According to ML-r2SCAN, the (Cu_Ir + Ir_Cu) defect complex in IrCuZn$_{2}$ in #65 (charge: 0) has a defect formation energy E$_{form}$ of a closely spaced antisite pair of 0.0 eV.
At the ML-r2SCAN level, SnTiRhAs2 in I-4m2 shows a shear modulus of elasticity of 32 GPa.
According to ML-r2SCAN+rVV10 with HSE06 band edges, Al(001)/V$_{2}$O$_{5}$(001) (shcherbinaite type) has a Schottky barrier Φ$_{n}$ of 0.3 eV.
At the ML-r2SCAN level, RuIn$_{3}$ in #63 shows a shear modulus of elasticity of 45 GPa.
According to ML-r2SCAN, a neutral O vacancy in Y2Hf2O7 in Fd-3m (O-rich) has a formation energy E$_{f}$ of 6.0 eV.
According to ML-r2SCAN with HSE06 band edges, a Cl-for-O substitution ($\mathrm{Cl_{O}}$) in strontium pyroniobate in #12 (remark: further charges may be stable) has a (+1/0) defect level above the top of the valence band of 4.1 eV.
According to ML-r2SCAN with HSE06's shift, Zr$_{0.95}$Si$_{0.05}$O$_{0.4}$N$_{1.07}$ glass (remark: a learned potential made the glass; this method failed a lab check) has an estimated Tauc optical gap of 2.7 eV.
According to ML-r2SCAN+rVV10, amorphous Zn39P31Sb30 oxide (remark: a learned potential made the glass) has a volumetric mass density of 4.6 g/cm³.